Rough figures, taken from calculations and perturbed at random

At the approximate HSE06 level, Ti at a Hf site next to a vacant Hf site in o-HfO2 (Pca21) (remark: Ti_Hf–v_Hf(-4) may not be converged; Ti_Hf–v_Hf can rearrange into a lower defect) shows a ε(-2/-4) referenced to the valence band edge of 2.17 eV.